ML estimates (not first-principles results).

ML-r2SCAN+rVV10 with HSE06 band edges run on La2CuScS5 (space group Pnma), La on S's site, in the growth that favours it most (remark: further charges may be stable) finished: formation energy with Fermi level in mid gap = 4.15 eV
ML-r2SCAN+rVV10 run on amorphous Ta-Hf-P-O (cation ratio Ta:Hf:P = 52:33:15) (remark: a learned potential made the glass) finished: formation energy = -3.14 eV/atom